Q: What does ML-DFT-r2SCAN give for Y3ZrAu2In3 in P-62m?
A: The plasma frequency ω_p is 2.51 eV.